ML-r2SCAN meta-GGA predicts that Au5GeP(112) in P4/mmm, tetragonal has an adsorption energy of H by r2SCAN of -0.15 eV. ML-HSE06 hybrid DFT gives Li3Sn(PO4)4 in Pm an estimated band gap of 1.65 eV. ML-r2SCAN meta-GGA gives a-Si0.65Te0.18In0.09B0.08O1.92 (remark: a learned potential made the glass) a static dielectric constant of 6.11. ML-r2SCAN meta-GGA predicts that Sr12ZrZn22Co6 in Fmmm, orthorhombic has a plasma frequency of 2.12 eV. ML-HSE06 on a learned potential's paths predicts that V_S migration in Mg3ZnHg2S6 in P1, triclinic (ion charge: -2, path: the easiest) has a migration barrier of 1.02 eV. ML-r2SCAN+rVV10 predicts that R-3c LaAlO3(11-20) on P21/c Co2Al9(001), fit 2 (remark: this method failed a lab check) has a work of separation of 1.69 J/m². ML-r2SCAN meta-GGA gives a-Sc0.79Al0.21O1.5 (remark: a learned potential made the glass) an estimated gap with tail states of 4.03 eV. ML-r2SCAN meta-GGA gives RhTi2S4 in C2/m, monoclinic a bulk modulus of 104 GPa.